Crystal; Theory; Remark; Schottky barrier to the conduction band [eV]
Nb₃In/4H-SiC(0001) stack; ML-r²SCAN with HSE06 band edges; this method failed a lab check; 0.9